Estimated by a model fitted to DFT

crystal, space group, system, functional, remark, result
4H-SiC, -, nearest-neighbour pair of Pd occupying one Si site and the C monovacancy, ML-predicted HSE06, shallow levels aren't counted, transition level above valence band (+1/0) 1.16 eV
rutile GeO2, -, nearest-neighbour configuration of the Ag-on-Ge substitution and the N interstitial, ML-predicted HSE06, -, binding energy (positive if they attract) (between neutral defects) 3.26 eV
diamond cubic Si, Fd-3m, Te_Si substitution paired with a Cr interstitial, surrogate HSE06, shallow levels aren't counted, +2/+1 thermodynamic level (from VBM) 0.47 eV
baddeleyite-type HfO2, -, complex formed by a P dopant on an O site and interstitial vanadium, ML-HSE06, -, binding energy (positive if they attract) (P_O(-1) + vanadium_i(0) → P_O–vanadium_i(-1)) 0.62 eV
α-Al2O3, -, iron on the aluminum site paired with a Ta_Al substitution, surrogate HSE06, shallow levels aren't counted, ε(+1/0) − E_V 5.09 eV
m-ZrO2, -, Sc replacing a Zr atom paired with a Fe_i interstitial, estimated HSE06, -, binding energy (positive if they attract) (Sc_Zr(-1) + Fe_i(-1) → Sc_Zr–Fe_i(-2)) 0.08 eV
InGaZnO4, P2/m, "nearest-neighbor pair of an O vacancy and Re replacing a Zn atom, an ordered alloy", ML-predicted HSE06, -, charge-neutral pair binding energy 0.4 eV
wurtzite AlN, P63mc, Be on Al's site next to Sr on Al's site, surrogate HSE06, shallow levels aren't counted, 0/-1 transition level relative to the CBM (downward) 4.32 eV
α-quartz SiO2, -, one Fe atom in place of a host Si atom and a single Na interstitial side by side, ML-HSE06, -, complex binding energy with E_F at mid-gap 1.26 eV
wurtzite GaN, -, nearest-neighbour configuration of P on the N sublattice and Si occupying one N site, ML-predicted HSE06, shallow levels aren't counted, +2/+1 thermodynamic level (from VBM) 0.64 eV
beta-Ga2O3, C2/m, nearest-neighbor pair of a F_i interstitial and a Cu_Ga substitution, estimated HSE06, -, energy released by the reaction Cu_Ga(-2) + F_i(-1) → Cu_Ga–F_i(-3) -0.42 eV
orthorhombic NiSi, -, S(Si) diffusing via V(Si), ML-predicted r2SCAN, -, migration enthalpy 1.5 eV